Machine-learning estimates, not calculations

Crystal & Functional & Remark & Interfacial work of separation [J/m2] \\
\hline
Bi (0001) deposited on TiO$_{2}$ (001) (brookite structure) & estimated r2SCAN+rVV10 & this method failed a lab check: a work of adhesion's change between two substrates & 0.3 \\
F$\bar{4}$3m GaAs (100) with a Pnma PtSi (100) overlayer & estimated r2SCAN+rVV10 & this method failed a lab check: work of separation & 1.9 \\
Pnma SrIn$_{2}$O$_{4}$ (100) with a Pm$\bar{3}$m ThRh$_{3}$ (111) overlayer & estimated r2SCAN+rVV10 & this method failed a lab check: work of separation & 2.6 \\
R$\bar{3}$m KHoS$_{2}$ (10$\bar{1}$4) with a P6$_{3}$/mmc Sr (10$\bar{1}$1) overlayer & estimated r2SCAN+rVV10 & this method failed a lab check: work of separation & 1 \\
Pnma TaVO$_{5}$ (101) with a R$\bar{3}$m PdCoO$_{2}$ (01$\bar{1}$5) overlayer & estimated r2SCAN+rVV10 & this method failed a lab check: work of separation & 1.4 \\
P6$_{3}$/mmc Ti$_{3}$AlC$_{2}$ (0001) with a P$\bar{3}$m1 Ag$_{2}$F (01$\bar{1}$1) overlayer & estimated r2SCAN+rVV10 & - & 4 \\
P$\bar{6}$m2 LiPd (10$\bar{1}$1) with a P4/nmm CuMnAs (001) overlayer & estimated r2SCAN+rVV10 & - & 2.8 \\
Fm$\bar{3}$m Co (111) with a P6/mmm NbB$_{2}$ (10$\bar{1}$1) overlayer & estimated r2SCAN+rVV10 & - & 4.3 \\